{"compound": "La2MgTi3O10", "space_group": "No. 119", "method": "ML-r²SCAN", "total (electronic + ionic) dielectric constant": 83}
{"compound": "NaAg3O2", "space_group": "No. 72", "method": "ML-r²SCAN", "total (electronic + ionic) dielectric constant": 8.6}
{"compound": "C12H8CdN4O2", "space_group": "P21/c", "method": "ML-r2SCAN and HSE06", "total (electronic + ionic) dielectric constant": 4.54}
{"compound": "yttrium dibromide", "space_group": "No. 194", "method": "ML-r2SCAN+rVV10 and HSE06", "total (electronic + ionic) dielectric constant": 7.9}
{"compound": "Y16Zr15GeO56", "space_group": "No. 166", "method": "ML-r²SCAN", "total (electronic + ionic) dielectric constant": 28.2}
{"compound": "Ag3Hg(AsO4)Te", "space_group": "No. 19", "method": "ML-r2SCAN and HSE06", "total (electronic + ionic) dielectric constant": 11.1}
{"compound": "Sm2MoO3(SeO3)3", "space_group": "No. 2", "method": "ML-r²SCAN", "total (electronic + ionic) dielectric constant": 11.5}
{"compound": "CsIn3Fe4F18", "space_group": "P-1", "method": "ML-r2SCAN+U and HSE06", "total (electronic + ionic) dielectric constant": 7.7}
{"compound": "Ba3Sr3Te2Se3S", "space_group": "No. 7", "method": "ML-r2SCAN and r2SCAN+rVV10", "total (electronic + ionic) dielectric constant": 11.5}
{"compound": "MgPr2S4", "space_group": "No. 122", "method": "ML-r2SCAN and r2SCAN+rVV10", "total (electronic + ionic) dielectric constant": 21.4}
{"compound": "Ac2SF4", "space_group": "No. 166", "method": "ML-r²SCAN", "total (electronic + ionic) dielectric constant": 13.6}
{"compound": "Sr(SH)Cl", "space_group": "No. 186", "method": "ML-r²SCAN", "total (electronic + ionic) dielectric constant": 5.82}
{"compound": "Sr6Sb5Pb4Br5O20", "space_group": "No. 12", "method": "ML-r²SCAN", "total (electronic + ionic) dielectric constant": 24.2}
{"compound": "Co3O3(PO4)", "space_group": "No. 160", "method": "ML-r2SCAN+U and HSE06", "total (electronic + ionic) dielectric constant": 11.0}
{"compound": "Sn2PdPbF12", "space_group": "No. 6", "method": "ML-r2SCAN and HSE06", "total (electronic + ionic) dielectric constant": 9.5}
{"compound": "cadmium orthosilicate", "space_group": "No. 74", "method": "ML-r²SCAN", "total (electronic + ionic) dielectric constant": 10.9}